Surrogate-model predictions

## o-hafnium oxide (space group Pca21, no. 29), phosphorus–lithium defect pair (P_O–Li_i)
ML-HSE06 results
remark: shallow levels aren't counted
E_CBM - E(6+/4+): 4.23 eV

## wurtzite gallium nitride (space group P63mc, no. 186), manganese–potassium defect pair (Mn_Ga–K_i)
estimated HSE06 results
remark: shallow levels aren't counted
E(2+/+) - E_VBM: 0.41 eV

## wurtzite AlN (space group P63mc), S on N's site next to interstitial Cl
estimated HSE06 results
complex binding energy (isolated defects minus complex) for (S_N-Cl_i)^{2+} formed from S_N^{+} + Cl_i^{+}: -0.51 eV

## 3C-silicon carbide, boron–beryllium defect pair (B_C–Be_Si)
surrogate HSE06 results
complex binding energy (isolated defects minus complex) for (B_C-Be_Si)^{2-} formed from B_C^{-} + Be_Si^{-}: 0.21 eV

## alpha-quartz silica, gallium–lithium defect pair (Ga_O–Li_i)
ML-estimated HSE06 results
remark: shallow levels aren't counted
E(0/2-) - E_VBM: 7.27 eV

## diamond-cubic silicon, cobalt hopping between interstitial positions, +3 charge state
surrogate HSE06 results
migration barrier: 1.02 eV

## monoclinic zirconia (space group P21/c, no. 14), nitrogen–nickel defect pair (N_i–Ni_i)
ML-estimated HSE06 results
remark: shallow levels aren't counted
E(4+/3+) - E_VBM: 1.46 eV

## α-alumina, indium–lanthanum defect pair (In_Al–La_Al)
estimated HSE06 results
complex binding energy (isolated defects minus complex) for neutral pair from neutral constituents: 0.12 eV

## ZB gallium arsenide, hafnium–vacancy defect pair (Hf_Ga–v_Ga)
surrogate HSE06 results
complex binding energy (isolated defects minus complex) for (Hf_Ga-v_Ga)^{2-} formed from Hf_Ga^{+} + v_Ga^{3-}: 1.06 eV

## ordered Hf0.5Zr0.5O2 (space group Pc, no. 7), tellurium–titanium defect pair (Te_O–Ti_Hf), an ordered alloy
ML-HSE06 results
remark: shallow levels aren't counted
E(-/2-) - E_VBM: 4.96 eV